Rough figures, taken from calculations and perturbed at random

Compound	Symmetry	System	Theory	Stabilization energy of the pair in N_O(-1) + Ti_Hf(-2) → N_O–Ti_Hf(-3) [eV]
HfO2	Pca21	nearest-neighbour pair of substitutional Ti on the Hf site and N at a site normally held by O	approximate HSE06	-0.67